Machine-learning estimates, not calculations

## θ-Al2O3 [C2/m], one Te atom in place of a host O atom next to interstitial H
surrogate HSE06 results
binding energy (positive if they attract) (Te_O(+2) + H_i(+1) → Te_O–H_i(+3)): -0.54 eV

## monoclinic HfO2, complex of a single Sc atom replacing Hf and one N atom in an interstitial position at nearest-neighbour separation
estimated HSE06 results
fixed-charge binding energy for Sc_Hf(-1) + N_i(+1) → Sc_Hf–N_i(0): 0.62 eV